# Approximate values from a learned model for materials that may not exist (not calculations)

| compound | space group | functional | G [GPa] |
|---|---|---|---|
| BaSrGdBiO₆ | P31c, #159 | ML-r2SCAN meta-GGA | 58 |
| YMg7Al4SiN11 | I-42d | ML-r2SCAN meta-GGA | 88 |
| KBa₂PaSe₅ | Immm, #71 | ML-r2SCAN+rVV10 | 16.1 |
| Sc₄Co₃Rh | Pmmm, #47 | ML-GGA-PBEsol | 67 |